{"formula": "Li2S2", "sg": "P42/mnm, No. 136", "xc": "ML-r2SCAN", "electron effective mass [m0]": 0.6}
{"formula": "Al", "sg": "Im-3m", "case": "dilute Rh solute", "xc": "ML-r2SCAN", "ΔH_sol (elemental solute reference) [eV]": -2.3}
{"formula": "Ge4Mo2As8Ru12W", "sg": "R-3m", "xc": "ML-PBEsol", "shear elastic modulus [GPa]": 95}
{"formula": "CuSnO3", "sg": "P21, No. 4", "case": "(102) surface plane", "xc": "ML-r2SCAN", "surface formation energy [J/m^2]": 1.2}
{"formula": "monolayer ZrSe3 on Ag(111)", "xc": "ML-r2SCAN+rVV10", "Wad (unrelaxed) [J/m^2]": 1.2}
{"formula": "V3Tc on amorphous HfO2", "xc": "ML-r2SCAN", "remark": "a learned potential made the glass; this method failed a lab check", "Φm,eff [eV]": 3.8}
{"formula": "Sb(01-12)/WSe2 monolayer", "xc": "ML-r2SCAN+rVV10", "Wad (unrelaxed) [J/m^2]": 0.3}
{"formula": "Ba2Y3Si2O8F5", "sg": "Pba2, No. 32", "xc": "ML-r2SCAN", "high-frequency relative permittivity": 2.9}